Surrogate-model predictions

AlN, Zr<sub>Al</sub>-O<sub>N</sub> complex; surrogate hybrid DFT (HSE06); E<sub>bind</sub> for O<sub>N</sub><sup>•</sup> + Zr<sub>Al</sub>′ -> (O<sub>N</sub>–Zr<sub>Al</sub>)<sup>×</sup> (positive if bound): 1.37 eV